Estimates for ideal, clean interfaces

Pb(110) (Fm-3m) on top of MoO₃(100) (Pnma); surrogate r2SCAN+rVV10 (remark: this method failed a lab check: work of separation); work of interfacial separation 0.6 J/m2
NbN(10-10) (P-6m2) on top of MoC(10-10) (P-6m2); surrogate r2SCAN+rVV10; work of interfacial separation 3.1 J/m2
P4/nmm SrTiN2(001) on P4/nmm WO3(001); surrogate r2SCAN+rVV10; work of interfacial separation 0.9 J/m2
MoO₂(100) (P4₂/mnm) on top of SrHg(111) (Pm-3m); surrogate r2SCAN+rVV10; work of interfacial separation 1.9 J/m2